Surrogate-model predictions (not simulated directly).

formula & space group & functional & plasma frequency along the direction where it is lowest [eV] \\
\hline
NiPdIn & Cmcm, orthorhombic & ML-r2SCAN & 4.32 \\
Y$_{2}$ReRu$_{3}$ & R$\bar{3}$m, rhombohedral & ML-r2SCAN & 3.83 \\